Estimated by a model fitted to DFT

With estimated hybrid DFT (HSE06), we obtain for a P-for-Hf substitution complexed with an O monovacancy in m-hafnium dioxide (remark: shallow levels aren't counted) a trap level E$_{t}$ − E$_{v}$ (2-/3-) of 5.04 eV.